Calculated results with some random noise added

Crystal  Case  Functional  Remark  Energy of the -5/-6 transition above the valence band top [eV]
polar orthorhombic HfO2  La substituting for Hf paired with Ta on the Hf site  approximate HSE06  some electrons of La_Hf–Ta_Hf(-5) may be the host's own; La_Hf–Ta_Hf(-5) may not be converged; some electrons of La_Hf–Ta_Hf(-6) may be the host's own; La_Hf–Ta_Hf(-6) may not be converged  5.64